# Approximate values from a learned model

[ML-r2SCAN with HSE06 band edges] ScGa2 on Ge(111) (remark: this method failed a lab check): electron barrier = 0.4 eV
[ML-r2SCAN with HSE06 band edges] Y2Au/aluminum arsenide (001) interface (remark: this method failed a lab check): electron barrier = 0.4 eV
[ML-r2SCAN with HSE06 band edges] hafnium trialuminide/AlGaN2 (0001) interface (remark: this method failed a lab check): electron barrier = 1.1 eV
[ML-r2SCAN with HSE06 band edges] titanium disilicide/O-terminated diamond (001) interface (remark: this method failed a lab check): electron barrier = 3.1 eV
[ML-r2SCAN with HSE06 band edges] VRh on O-terminated diamond(111) (remark: this method failed a lab check): electron barrier = 3.3 eV
[ML-r2SCAN with HSE06 band edges] titanium hydride/H-terminated diamond (111) interface (remark: this method failed a lab check): electron barrier = 4.8 eV
[ML-r2SCAN with HSE06 band edges] vanadium digermanide/4H-SiC (000-1) interface (remark: this method failed a lab check): electron barrier = 1.8 eV
[ML-r2SCAN with HSE06 band edges] Re2P/diamond (001) interface (remark: this method failed a lab check): electron barrier = 4.4 eV
[ML-r2SCAN with HSE06 band edges] TiGa3 on CdSe(000-1) (remark: this method failed a lab check): electron barrier = 0.0 eV
[ML-r2SCAN with HSE06 band edges] TiNi8 on BP(001) (remark: this method failed a lab check): electron barrier = 1.2 eV
[ML-r2SCAN with HSE06 band edges] ZrBi/diamond (001) interface (remark: this method failed a lab check): electron barrier = 4.1 eV
[ML-r2SCAN with HSE06 band edges] Cr3Ge/N-terminated diamond (001) interface (remark: this method failed a lab check): electron barrier = 3.2 eV
[ML-r2SCAN with HSE06 band edges] vanadium digermanide/zinc oxide (10-10) interface (remark: this method failed a lab check): electron barrier = -0.2 eV
[ML-r2SCAN with HSE06 band edges] TaMoN on Si(111) (remark: this method failed a lab check): electron barrier = 0.5 eV
[ML-r2SCAN with HSE06 band edges] MoNi4/O-terminated diamond (110) interface (remark: this method failed a lab check): electron barrier = 3.7 eV
[ML-r2SCAN with HSE06 band edges] ScIn3/α-Ga2O3 (0001) interface (remark: this method failed a lab check): electron barrier = 0.2 eV
[ML-r2SCAN with HSE06 band edges] V3Sn/beryllium telluride (001) interface (remark: this method failed a lab check): electron barrier = 1.9 eV
[ML-r2SCAN with HSE06 band edges] YAu/6H-SiC (0001) interface (remark: this method failed a lab check): electron barrier = 1.2 eV
[ML-r2SCAN with HSE06 band edges] PtSn4 on ZnO(0001) (remark: this method failed a lab check): electron barrier = -0.1 eV
[ML-r2SCAN with HSE06 band edges] NbRh3/germanium (001) interface (remark: this method failed a lab check): electron barrier = 0.6 eV
[ML-r2SCAN with HSE06 band edges] Zr6FeAl2/Ga2AsSb (001) interface (remark: this method failed a lab check): electron barrier = 0.0 eV
[ML-r2SCAN with HSE06 band edges] Yb3Ge5/cadmium telluride (001) interface (remark: this method failed a lab check): electron barrier = 0.0 eV
[ML-r2SCAN with HSE06 band edges] Zr on α-Ga2O3(0001) (remark: this method failed a lab check): electron barrier = 0.0 eV
[ML-r2SCAN with HSE06 band edges] dicobalt silicide/H-terminated diamond (110) interface (remark: this method failed a lab check): electron barrier = 4.9 eV